Estimates for ideal, clean interfaces

Crystal, Method, Remark, Work of separation [J/m²]
CaMg2N2(10-11)/MgTe2(100) junction, ML-estimated r2SCAN+rVV10, -, 0.58
LaTe(100)/TiB2(10-11) junction, ML-estimated r2SCAN+rVV10, -, 1.62
R-3 MgPSe3(0001) on P63/mmc MoS2(0001), ML-estimated r2SCAN+rVV10, -, 0.27
NbIr3(110)/Se(10-10) junction, ML-estimated r2SCAN+rVV10, this method failed a lab check: work of separation, 3.39
BaF2(111) (fluorite structure)/NiAl(110) interface, ML-estimated r2SCAN+rVV10, this method failed a lab check: a work of adhesion's change between two substrates, 0.75
NiMnSb(100)/TaMoN(001) junction, ML-estimated r2SCAN+rVV10, -, 2.14
ZrB2(11-20)/Th(111) junction, ML-estimated r2SCAN+rVV10, -, 3.61
TaNi2(001)/Ni3Se2(10-11) junction, ML-estimated r2SCAN+rVV10, -, 2.58
PdSi(111)/Fe3Si(111) junction, ML-estimated r2SCAN+rVV10, -, 4.03
CuSe2(010)/Ir3Si(001) junction, ML-estimated r2SCAN+rVV10, -, 2.43
Zr(10-11)/CsAu(110) junction, ML-estimated r2SCAN+rVV10, this method failed a lab check: work of separation, 1.71
Al5C3N(0001)/BaAl2O4(0001) junction, ML-estimated r2SCAN+rVV10, -, 1.58
ZrSiO4(100)/InVO4(010) junction, ML-estimated r2SCAN+rVV10, -, 2.09
RuO2(100)/Sc3InN(110) junction, ML-estimated r2SCAN+rVV10, -, 4.52
Fm-3m HgF2(100) on I-42d ZnSnP2(100), ML-estimated r2SCAN+rVV10, -, 2.48
LaPt2(100)/K2Se3(010) junction, ML-estimated r2SCAN+rVV10, this method failed a lab check: work of separation, 2.48
ZnIn2Se4(100)/ZnCr2O4(100) junction, ML-estimated r2SCAN+rVV10, -, 1.32
PdAs2(111)/TiAl(001) junction, ML-estimated r2SCAN+rVV10, -, 4.04
BiPO4(10-10)/LaVO4(001) junction, ML-estimated r2SCAN+rVV10, -, 1.14
Ir2Si(001)/monoclinic HfO2(10-1) junction, ML-estimated r2SCAN+rVV10, this method failed a lab check: work of separation, 1.45
GaAs(111)A/CaMg2Bi2(0001) junction, ML-estimated r2SCAN+rVV10, -, 0.98
Nb3S4(10-10)/Ca2V2O7(100) junction, ML-estimated r2SCAN+rVV10, this method failed a lab check: work of separation, 1.35
NiSi2(110)/PdSb2(110) junction, ML-estimated r2SCAN+rVV10, -, 1.87
ScSb(100)/Mo2GaC(0001) junction, ML-estimated r2SCAN+rVV10, -, 3
PbF2(110) (fluorite structure)/Mg(0001) interface, ML-estimated r2SCAN+rVV10, this method failed a lab check: a work of adhesion's change between two substrates, 0.77
Pd5B2(201)/V2C(010) junction, ML-estimated r2SCAN+rVV10, -, 3.9
Mo5Si3(110)/WC(11-20) junction, ML-estimated r2SCAN+rVV10, -, 4.52
Nb(110)/MgAg(100) junction, ML-estimated r2SCAN+rVV10, -, 2.63
PtSn2(110)/TaRuSb(110) junction, ML-estimated r2SCAN+rVV10, this method failed a lab check: work of separation, 2.85
HoHg(100)/ThP(100) junction, ML-estimated r2SCAN+rVV10, -, 2
FePd(001)/InGaSb2(001) [zincblende (100)] junction, ML-estimated r2SCAN+rVV10, this method failed a lab check: work of separation, 2.66
KCl(001) (rock salt structure)/Cu(001) interface, ML-estimated r2SCAN+rVV10, this method failed a lab check: a work of adhesion's change between two substrates, 0.4